These calculated values have been blurred a little, so none is exact

Formula & System & Functional & Result \\
\hline
ferroelectric orthorhombic HfO2 & Si-on-Hf substitution with a vacancy on the O sublattice as its nearest neighbour & approximate HSE06 & -3/-4 thermodynamic level (from VBM) 5.49 eV \\
α-Al2O3 & C_Al-V_Al complex & approximate HSE06 & distance of the +3/+2 level below the conduction band 7.47 eV \\